Machine-learning estimates, not calculations

| formula | functional | remark | work of separation [J/m²] |
|---|---|---|---|
| tetragonal CuInSe$_{2}$(101) grown on tetragonal AgInS$_{2}$(101) | ML-predicted r²SCAN+rVV10 | - | 1.28 |
| Mo-terminated MoB$_{2}$(0001) covered by Ir(111) | ML-predicted r²SCAN+rVV10 | this method has passed no lab check, and failed one on pairs that react | 5.53 |
| orthorhombic Pd$_{3}$S(001) grown on tetragonal In(101) | ML-predicted r²SCAN+rVV10 | - | 2.71 |
| cubic Ir$_{3}$Ge$_{7}$(110) grown on tetragonal LaOBr(001) | ML-predicted r²SCAN+rVV10 | this method failed a lab check: work of separation | 0.41 |
| trigonal Co$_{2}$AlSi$_{2}$(0001) grown on hexagonal WSe$_{2}$(0001) | ML-predicted r²SCAN+rVV10 | this method failed a lab check: work of separation | 0.35 |
| hexagonal MoP(10-10) grown on monoclinic InNbO$_{4}$(010) | ML-predicted r²SCAN+rVV10 | this method failed a lab check: work of separation | 1 |
| cubic Al(100) grown on cubic CoGa(110) | ML-predicted r²SCAN+rVV10 | - | 3.05 |
| tetragonal In(110) grown on hexagonal VB$_{2}$(10-12) | ML-predicted r²SCAN+rVV10 | - | 2.52 |
| rhombohedral NiTiO$_{3}$(0001) grown on hexagonal Na$_{3}$As(0001) | ML-predicted r²SCAN+rVV10 | - | 2.01 |
| OsB$_{2}$(110) covered by Ca(111) | ML-predicted r²SCAN+rVV10 | this method has passed no lab check, and failed one on pairs that react | 2.68 |
| Pm-3m NbO(100) on Fm-3m Li3Sb(100) | ML-predicted r²SCAN+rVV10 | this method failed a lab check: work of separation | 1.37 |
| cubic SrO(100) grown on orthorhombic Y$_{3}$TaO$_{7}$(010) | ML-predicted r²SCAN+rVV10 | - | 0.93 |
| hexagonal FeSn(10-10) grown on hexagonal ThIr$_{5}$(11-21) | ML-predicted r²SCAN+rVV10 | - | 3.8 |
| TiO$_{2}$(101) [P4$_{2}$/mnm] grown on rhombohedral CsICl$_{2}$(01-12) | ML-predicted r²SCAN+rVV10 | - | 0.37 |
| Fm-3m Au(110) on I4/mmm HfH2(101) | ML-predicted r²SCAN+rVV10 | - | 2.62 |
| tetragonal Ti$_{2}$N(110) grown on hexagonal NaO(0001) | ML-predicted r²SCAN+rVV10 | this method failed a lab check: work of separation | 2.49 |